Surrogate-model predictions

formula, space group, system, theory, remark, result
monoclinic HfO2, P21/c, interstitial Li next to interstitial N, ML-HSE06, -, binding energy associated with Li_i(+1) + N_i(-1) → Li_i–N_i(0) 0.64 eV
wurtzite BeO, P63mc, nearest-neighbour pair of Ge occupying one Be site and F occupying one O site, ML-estimated HSE06, shallow levels aren't counted, E_C − ε(-1/-3) 1.17 eV
β-Ga2O3, -, "F substituting for O next to an extra, interstitial C atom", estimated HSE06, -, binding energy (positive if they attract) (F_O(+1) + C_i(+1) → F_O–C_i(+2)) -0.4 eV
HfZrO4, Pc, "In occupying one Zr site adjacent to Ti substituting for Hf, an ordered alloy", ML-predicted HSE06, -, binding energy (positive if they attract) (In_Zr(0) + Ti_Hf(0) → In_Zr–Ti_Hf(0)) 0.2 eV
CdTe, F-43m, "interstitial C atom carrying total charge +2, zinc-blende", ML-r2SCAN, -, migration barrier 0.77 eV
CuAu-I ordered InGaAs2, P-4m2, "Mn_In-Si_In pair, an ordered alloy", ML-HSE06, -, binding energy (positive if they attract) (between neutral defects) 0.69 eV
4H-SiC, P63mc, Cu_i interstitial beside platinum in place of one silicon atom, ML-estimated HSE06, -, binding energy (positive if they attract) (Pt_Si(-2) + Cu_i(+1) → Pt_Si–Cu_i(-1)) 1.83 eV
m-ZrO2, -, Mg on Zr's site next to W on Zr's site, surrogate HSE06, -, binding energy (positive if they attract) (Mg_Zr(-2) + W_Zr(0) → Mg_Zr–W_Zr(-2)) 0.13 eV